compound; symmetry; system; theory; result
Zr3Zn6GaCoS12; P-1; -; ML-r2SCAN+rVV10; mean electron mass 2.01 m_e
WVCrO₆; P3̄1c; neutral missing chromium atom, Cr-rich; ML-r2SCAN+U; defect formation energy 5.42 eV
MoNi₃Tb₂O₉; R3̄c; evaluated at temperature T = 300 K; ML-r2SCAN+U; isotopically pure lattice thermal conductivity 3.3 W/(m K)
Sn₂₂LaSbO₄₈; Cmm2; -; ML-r2SCAN meta-GGA; bulk modulus 204 GPa